crystalline Mo₃AlC₄ gate electrode on a-HfO₂, with 2 O/nm² at the interface; ML-r2SCAN (remark: a learned potential made the glass); W_sep (unrelaxed) 3.01 J/m^2
ScCu gate electrode on a-HfO₂; ML-r2SCAN (remark: a learned potential made the glass); W_sep (unrelaxed) 3.67 J/m^2
NbSc gate electrode on a-ZrO₂; ML-r2SCAN (remark: a learned potential made the glass); W_sep (unrelaxed) 4.61 J/m^2
crystalline TaZrN₂ gate electrode on a-HfO₂; ML-r2SCAN (remark: a learned potential made the glass); W_sep (unrelaxed) 1.23 J/m^2
Ru₃Y gate electrode on a-SiO₂; ML-r2SCAN (remark: a learned potential made the glass); W_sep (unrelaxed) 1.87 J/m^2
Pt₃Mo gate electrode on a-SiO₂; ML-r2SCAN (remark: a learned potential made the glass); W_sep (unrelaxed) 0.62 J/m^2
RhMo gate electrode on a-SiO₂; ML-r2SCAN (remark: a learned potential made the glass); W_sep (unrelaxed) 1.10 J/m^2
largely disordered IrSc on amorphous HfO2; ML-r2SCAN (remark: a learned potential made the glass); W_sep (unrelaxed) 4.41 J/m^2
Sb₃Co gate electrode on a-HfO₂; ML-r2SCAN (remark: a learned potential made the glass); W_sep (unrelaxed) 0.27 J/m^2
TaW gate electrode on a-ZrO₂, with 7 O/nm² at the interface; ML-r2SCAN (remark: a learned potential made the glass); W_sep (unrelaxed) 3.12 J/m^2
NbRe on amorphous HfO2; ML-r2SCAN (remark: a learned potential made the glass); W_sep (unrelaxed) 3.08 J/m^2
crystalline WZr gate electrode on a-Al₂O₃, with 7 O/nm² at the interface; ML-r2SCAN (remark: a learned potential made the glass); W_sep (unrelaxed) 2.47 J/m^2